Machine-learning estimates, not calculations

| compound | symmetry | system | theory | migration barrier [eV] |
|---|---|---|---|---|
| HfO2 | Pca21 | +3 state of diffusing Pd interstitials, polar orthorhombic | ML-estimated HSE06 | 2.71 |